Learned estimates of DFT results for materials that may not exist (not simulated directly).

| formula | method | remark | result |
|---|---|---|---|
| Au3Al gate on ZrO2, with 7 O/nm² at the interface | ML-r2SCAN meta-GGA | a learned potential made the glass; this method failed a lab check | eWF 5.0 eV |
| film of TaAs(103) on GaGeTe(0001) | ML-r2SCAN+rVV10 with HSE06 band edges | this method failed a lab check | n-type Schottky barrier 0.6 eV |